Surrogate-model predictions

crystal & functional & remark & W$_{sep}$ [J/m^2] \\
\hline
orthorhombic CoAsS(010) covered by chalcopyrite MgGeP$_{2}$(001) & ML-predicted r²SCAN+rVV10 & - & 1.27 \\
I4/mcm CuAl2(211) on Ibam SiSe2(100) & ML-predicted r²SCAN+rVV10 & this method failed a lab check: work of separation & 0.34 \\
hexagonal Ta$_{2}$AlC(0001) covered by rhombohedral Ti$_{8}$C$_{5}$(0001) & ML-predicted r²SCAN+rVV10 & - & 6.31 \\
MAX-phase Zr$_{2}$InN(0001) covered by orthorhombic AuSn$_{4}$(110) & ML-predicted r²SCAN+rVV10 & - & 3.04 \\
film of Ir(111) on TiO$_{2}$(100) (rutile type) & ML-predicted r²SCAN+rVV10 & this method failed a lab check: a work of adhesion's change between two substrates & 0.98 \\
film of Be(0001) on O-terminated delafossite-type PtCoO$_{2}$(0001) & ML-predicted r²SCAN+rVV10 & this method has passed no lab check, and failed one on pairs that react & 3.94 \\
hexagonal Ru(10-10) covered by anti-ThCr2Si2-type La$_{2}$BiO$_{2}$(103) & ML-predicted r²SCAN+rVV10 & - & 2.18 \\
cubic CdTe(110) covered by cubic HfW$_{2}$(110) & ML-predicted r²SCAN+rVV10 & this method failed a lab check: work of separation & 2.15 \\